CdIn4P4Se (space group R3m), Sn on In's site
functional: ML-hybrid DFT (HSE06)
remark: further charges may be stable
(0/+) donor level above the valence band: 1.26 eV

Ge (111)–YPb3 interface
functional: ML-DFT (r2SCAN)
specific interface energy γ_i: 0.08 J m-2

NaTh2N3 (space group P31c)
functional: ML-DFT (r2SCAN)
heat of formation: -1.47 eV/atom

glassy SiN0.19 (mass density 2.375 g cm⁻³)
functional: ML-r²SCAN+rVV10
remark: a learned potential made the glass
energy of formation: -0.03 eV/atom

W3Si deposited on a-Al2O3
functional: ML-DFT (r2SCAN)
remark: a learned potential made the glass; this method failed a lab check
effective work function: 4.15 eV

Ti2Au3Si4Sn (space group P-4m2), Si and Sn on each other's sites, charge: 0
functional: ML-DFT (r2SCAN)
energy cost of swapping two nearby atoms: -0.27 eV

K2RbYH5F (space group I4mm), (110) facet
functional: ML-DFT (r2SCAN)
ionisation energy: 4.22 eV

CaSc2O4 (100) [Pnma]/Se (10-10) [P3121] interface
functional: ML-r²SCAN+rVV10 with HSE06 band edges
barrier height for holes going from CaSc2O4 to Se: -1.08 eV